{"compound": "Y₂NbVZnO₈", "space_group": "P6₃/mmc", "system": "(20-21) slab, from the bulk band edges", "method": "ML-r2SCAN+U", "ionization potential [eV]": 4.74}